Approximate values: calculated results with some random noise added.

The approximate r²SCAN+rVV10 with HSE06 band edges number for the hole barrier from the lower sheet into the upper of WSSe on WSe2 (remark: this method failed a lab check: barrier for holes) is -0.08 eV.
Next is an interstitial Li atom at the Si0.5Ge0.5-on-Si(001) interface (impurity sheet density 1.69×10¹⁴ cm⁻²) (remark: the alloy is an ordered stand-in), where approximate HSE06 hybrid DFT puts the segregation energy (from the interior of Si0.5Ge0.5) at -0.02 eV.
For a system consisting of the Mg_Cu–Mg_Cu center in Cu2O (No. 224) (remark: the host may rearrange around Mg_Cu–Mg_Cu(0)), the approximate HSE06 hybrid DFT binding energy (positive if they attract) (between neutral defects) is 1.47 eV.
Density functional theory with approximate PBE0 puts the transition level above valence band (+3/+1) for the La_Zr–N_O center in zircon (ZrSiO4) (remark: La_Zr–N_O(+3) may not be converged; the host may rearrange around La_Zr–N_O(+3)) at about 1.6 eV.
